Estimated by a model fitted to DFT

Crystal & Theory & Remark & Work of separation [J/m²] \\
\hline
Ti$_{2}$N(110) (P4$_{2}$/mnm) on top of MgO(100) (Fm$\bar{3}$m) & ML-predicted r²SCAN+rVV10 & this method failed a lab check: work of separation & 1.7 \\